BaMg3BIr [P3] | ML-DFT (r2SCAN) (remark: without LO-TO splitting) | maximum zone-center phonon frequency (no LO-TO splitting): 676 cm^-1
β-Al0.25In0.25Ga1.5O3/β-Al0.75Ga1.25O3 on β-Al1.25Ga0.75O3(−201) | an ML model of a dielectric-dependent hybrid + spin-orbit coupling (remark: this method failed a lab check) | conduction band step from β-Al$_{0.25}$In$_{0.25}$Ga$_{1.5}$O$_3$ to β-Al$_{0.75}$Ga$_{1.25}$O$_3$: 0.60 eV
CuAu (101) in contact with rhombohedral trifluoride-structured AlF$_3$ (10−10) | ML-r2SCAN+rVV10 with HSE06 band edges | n-type barrier height: 2.76 eV
Ga$_5$Sb$_3$Te$_3$ [Pmm2] | ML-r2SCANh | ε$_∞$: 11.1
Al$_4$(P$_2$S$_6$)$_3$ [C2], tellurium substituting for sulfur (Te$_{S}$), in the growth that favours it most | ML-r2SCAN+rVV10 with HSE06 band edges (remark: further charges may be stable) | formation energy ΔE$_f$ with the Fermi level at the center of the bandgap: 0.49 eV
melt-quenched amorphous Sb$_{31}$Se$_{53}$S$_{16}$ (at.%) | an ML model of a learned potential | ρ$_{mass}$: 4.77 g/cm^3
Tm$_3$Sc$_6$Co$_{36}$Ge$_4$B$_{18}$ [P3m1], (11-20) surface | ML-DFT (r2SCAN) | surface energy σ: 2.51 J m⁻²
In$_{0.375}$Ga$_{0.625}$As$_{0.4375}$Sb$_{0.5625}$–Al$_{0.875}$Ga$_{0.125}$As$_{0.1875}$Sb$_{0.8125}$ heterointerface, coherently strained to (001)-oriented InAs | ML-HSE06 + spin-orbit coupling (remark: this method failed a lab check) | valence band step from Al$_{0.875}$Ga$_{0.125}$As$_{0.1875}$Sb$_{0.8125}$ to In$_{0.375}$Ga$_{0.625}$As$_{0.4375}$Sb$_{0.5625}$: 0.27 eV
LiBr [Pnnm] | ML-r2SCAN+rVV10 | compression modulus: 22.3 GPa
MgGa2SnAs4 [I-42m] | ML-r2SCAN+rVV10 | mean κ$_{lat}$ at room temperature with no phonon–isotope scattering (r2SCAN phonon BTE): 16.9 W m⁻¹ K⁻¹
LaPt$_2$Si$_2$ [I4/mmm], (0 0 1) surface | ML-DFT (r2SCAN) | E$_{ads}$(O) from r2SCAN: -2.06 eV
film of a-Hf$_{0.8}$Be$_{0.2}$O$_{1.8}$ on GaN | ML-r2SCAN with hybrid band edges (remark: a learned potential made the glass; this method failed a lab check) | electron barrier height: 1.99 eV
Nb$_2$Se on InAs (110) | ML-DFT (r2SCAN) | γ$_{int}$: 0.44 J m⁻²
HfSeO4 [C2/m] | ML-DFT (r2SCAN) | compression modulus: 59 GPa
Sr$_2$NiO$_3$F [I4mm] | ML-r2SCAN+U | estimated energy band gap: 0.00 eV
Bi [R-3m], dilute Ru dopant | ML-r2SCAN+rVV10 | solution energy relative to the elemental solute: 2.42 eV
LaSr3 [R-3m] | ML-DFT (r2SCAN) | plasma frequency: 1.56 eV
Zr$_2$Ni on BAs (001) | ML-DFT (r2SCAN) | γ$_{int}$: -0.18 J m⁻²
film of hexagonal Ho (10-10) on orthorhombic Sb$_2$Se$_3$ (100) | ML-r2SCAN+rVV10 with HSE06 band edges (remark: this method failed a lab check; 4f levels left out) | n-type barrier height: 0.41 eV
melt-quenched amorphous Al$_{0.91}$Ca$_{0.09}$O$_{1.11}$N$_{0.23}$ | ML-r2SCAN with HSE06's shift (remark: a learned potential made the glass; this method failed a lab check) | estimated Tauc gap energy E$_T$: 4.84 eV
amorphous Zr49Ti24Bi21Ga6 oxide | ML-r2SCAN+rVV10 (remark: a learned potential made the glass) | energy of formation ΔE$_f$: -3.08 eV/atom
Cs2S [Fm-3m], (100) surface, from the bulk band edges | ML-DFT (r2SCAN) | VBM depth below vacuum: 2.52 eV
β-Al0.25In0.5Ga1.25O3/β-Al0.5In0.5GaO3 on β-Ga2O3(−201) | an ML model of a dielectric-dependent hybrid + spin-orbit coupling (remark: this method failed a lab check) | conduction band step from β-Al$_{0.25}$In$_{0.5}$Ga$_{1.25}$O$_3$ to β-Al$_{0.5}$In$_{0.5}$GaO$_3$: 0.14 eV
Sr2Hf3O8 [C2/m] | ML-PBE0 | ε$_∞$: 3.32